Learned estimates of DFT results for possibly hypothetical materials (not first-principles results)

Calculations on Pd6Ca2As [C2/m] with ML-DFT-r2SCAN yield a bulk modulus of 112 GPa.

With ML-DFT-r2SCAN, we obtain for Sn3AlZr5 [P6_3/mcm] a bulk modulus of 114 GPa.

Calculations on La4O4S3 [Amm2] with ML-DFT-r2SCAN yield a bulk modulus of 81 GPa.

Calculations on PdRh6Mo [P4/mmm] with ML-DFT-r2SCAN yield a bulk modulus of 273 GPa.

Calculations on Ga4BaSb2O12 [I4/m] with ML-DFT-r2SCAN yield a bulk modulus of 148 GPa.

With ML-DFT-r2SCAN, we obtain for TaCu3Sb2 [P3m1] a bulk modulus of 105 GPa.

With ML-DFT-r2SCAN, we obtain for K4N2F [R-3m] a bulk modulus of 17 GPa.

With ML-r²SCAN+rVV10, we obtain for Gd2PS [P4/mmm] a bulk modulus of 91 GPa.

With ML-r²SCAN+rVV10, we obtain for S8H6Br2HgAs4 [P312] a bulk modulus of 12 GPa.

Calculations on Pb8Te [I4/mmm] with ML-DFT-r2SCAN yield a bulk modulus of 41 GPa.

Calculations on Pt2PdSc3 [P-3m1] with ML-DFT-r2SCAN yield a bulk modulus of 141 GPa.

With ML-DFT-r2SCAN, we obtain for LiMg3Y [P2_1/m] a bulk modulus of 36 GPa.

With ML-DFT-r2SCAN, we obtain for CrBeTaS4 [Imma] a bulk modulus of 94 GPa.

With ML-r²SCAN+U, we obtain for Pb3SrO [P4/nmm] a bulk modulus of 40 GPa.

With ML-DFT-r2SCAN, we obtain for Cu4Fe4CrV2Y [P1] a bulk modulus of 118 GPa.

With ML-DFT-r2SCAN, we obtain for InCu2Se2S [Cc] a bulk modulus of 70 GPa.

Calculations on TiNi3Er2 [R-3m] with ML-DFT-r2SCAN yield a bulk modulus of 120 GPa.

With ML-DFT-r2SCAN, we obtain for Al2LaSr [Amm2] a bulk modulus of 38 GPa.

With ML-r²SCAN+rVV10, we obtain for IrLa3Br3 [I4_132] a bulk modulus of 30 GPa.

Calculations on BaAs2Se4 [P4/nbm] with ML-r²SCAN+rVV10 yield a bulk modulus of 26 GPa.

Calculations on NiHf2GeSi [C2/m] with ML-DFT-r2SCAN yield a bulk modulus of 163 GPa.

With ML-DFT-r2SCAN, we obtain for HfTl2O3 [Cmc2_1] a bulk modulus of 22 GPa.

Calculations on PdRu6Nb5 [Immm] with ML-DFT-r2SCAN yield a bulk modulus of 245 GPa.

Calculations on ZrMn6Zn3F24 [Pmn21] with ML-r²SCAN+U yield a bulk modulus of 52 GPa.

Calculations on Pd7Gd3P4 [C2/m] with ML-DFT-r2SCAN yield a bulk modulus of 139 GPa.

With ML-DFT-r2SCAN, we obtain for Ag2CaBaSi2 [P-3m1] a bulk modulus of 52 GPa.

With ML-DFT-r2SCAN, we obtain for AlGa2Co3As [P4/nmm] a bulk modulus of 130 GPa.

With ML-DFT-r2SCAN, we obtain for BaIr2U2 [P4/mbm] a bulk modulus of 89 GPa.

With ML-DFT-r2SCAN, we obtain for Zn2AuIr2MgLa3 [Amm2] a bulk modulus of 85 GPa.

With ML-DFT-r2SCAN, we obtain for Cd2Ni5Sb2Pt5 [P-3] a bulk modulus of 168 GPa.

Calculations on In12Sc5Y6La2 [P-3m1] with ML-DFT-r2SCAN yield a bulk modulus of 63 GPa.

With ML-DFT-r2SCAN, we obtain for NiRu6Ge6 [P6/mmm] a bulk modulus of 199 GPa.